# Approximate values from a learned model for materials that may not exist

Calculations on GaPb₄Sb₃O₁₃ (space group R3m, no. 160) (at T = 300 K) with ML-DFT-r2SCAN yield a percent of heat-carrying phonon scattering due to four-phonon processes of 21.0.
Calculations on In₂SrBa₂P₄ (space group C2/m, no. 12) (at T = 300 K) with ML-r2SCAN+rVV10 yield a percent of heat-carrying phonon scattering due to four-phonon processes of 7.7.
With ML-r2SCAN+rVV10, we obtain for HgY₂S₄ (space group Fd3̄m, no. 227) (at T = 300 K) a percent of heat-carrying phonon scattering due to four-phonon processes of 15.6.
Calculations on UMnIn2Pb2Br12 (space group C2/m) (at 300 K) with ML-r2SCAN+U+rVV10 yield a percent of heat-carrying phonon scattering due to four-phonon processes of 18.2.
Calculations on ordered W₀.₅Mo₀.₅F₃ (space group R3̄, no. 148) (at T = 300 K) with ML-r2SCAN+U yield a percent of heat-carrying phonon scattering due to four-phonon processes of 15.1.
Calculations on MnMg₂As₂ (space group Cmc2₁, no. 36) (at T = 300 K) with ML-DFT-r2SCAN yield a percent of heat-carrying phonon scattering due to four-phonon processes of 11.5.
With ML-DFT-r2SCAN, we obtain for UY₃O₆I₃ (space group P6₃/m, no. 176) (at T = 300 K) a percent of heat-carrying phonon scattering due to four-phonon processes of 8.5.
Calculations on Mo₆BiIn₂LaO₁₆ (space group P1, no. 1) (at T = 300 K) with ML-DFT-r2SCAN yield a percent of heat-carrying phonon scattering due to four-phonon processes of 11.4.
Calculations on CdLiKS₂ (space group P3m1, no. 156) (at T = 300 K) with ML-r2SCAN+rVV10 yield a percent of heat-carrying phonon scattering due to four-phonon processes of 13.8.
Calculations on K₂Mn₃H₄P₄S₁₂ (space group R3̄m, no. 166) (at T = 300 K) with ML-r2SCAN+U yield a percent of heat-carrying phonon scattering due to four-phonon processes of 18.0.
With ML-r2SCAN+rVV10, we obtain for Si₅As₂ (space group C2/m, no. 12) (at T = 300 K) a percent of heat-carrying phonon scattering due to four-phonon processes of 6.6.
With ML-DFT-r2SCAN, we obtain for CdEu₂S₂O₇ (space group P4̄2₁m, no. 113) (at T = 300 K) a percent of heat-carrying phonon scattering due to four-phonon processes of 15.6.
Calculations on ordered Ba₀.₅Ca₀.₅Te (space group P4/mmm, no. 123) (at T = 300 K) with ML-r2SCAN+rVV10 yield a percent of heat-carrying phonon scattering due to four-phonon processes of 14.8.
Calculations on MnSbF₇ (space group P1̄, no. 2) (at T = 300 K) with ML-DFT-r2SCAN yield a percent of heat-carrying phonon scattering due to four-phonon processes of 25.2.
Calculations on TlPa₃Cs₂Te₆S₃ (space group Pm, no. 6) (at T = 300 K) with ML-r2SCAN+rVV10 yield a percent of heat-carrying phonon scattering due to four-phonon processes of 17.5.
With ML-r2SCAN+U, we obtain for V₂MnAgO₇ (space group C2, no. 5) (at T = 300 K) a percent of heat-carrying phonon scattering due to four-phonon processes of 25.7.
With ML-DFT-r2SCAN, we obtain for YLa₇Na₅B₇O₂₅ (space group P1̄, no. 2) (at T = 300 K) a percent of heat-carrying phonon scattering due to four-phonon processes of 12.9.
Calculations on Ca₄AsPS (space group I4mm, no. 107) (at T = 300 K) with ML-DFT-r2SCAN yield a percent of heat-carrying phonon scattering due to four-phonon processes of 22.2.
Calculations on WBiO₄F (space group C2/m, no. 12) (at T = 300 K) with ML-DFT-r2SCAN yield a percent of heat-carrying phonon scattering due to four-phonon processes of 31.2.
Calculations on MgF2 (space group C2/c) (at 300 K) with ML-DFT-r2SCAN yield a percent of heat-carrying phonon scattering due to four-phonon processes of 11.8.
Calculations on Mn₂ZnF₆ (space group P4₂/mnm, no. 136) (at T = 300 K) with ML-r2SCAN+U yield a percent of heat-carrying phonon scattering due to four-phonon processes of 12.2.
Calculations on NbAgBa₂O₆ (space group Fm3̄m, no. 225) (at T = 300 K) with ML-DFT-r2SCAN yield a percent of heat-carrying phonon scattering due to four-phonon processes of 12.8.
Calculations on Sc₂MgSr₂GeS₄ (space group C2/m, no. 12) (at T = 300 K) with ML-r2SCAN+rVV10 yield a percent of heat-carrying phonon scattering due to four-phonon processes of 7.5.
With ML-r2SCAN+rVV10, we obtain for MgCs₂GeTe₄ (space group Fddd, no. 70) (at T = 300 K) a percent of heat-carrying phonon scattering due to four-phonon processes of 17.5.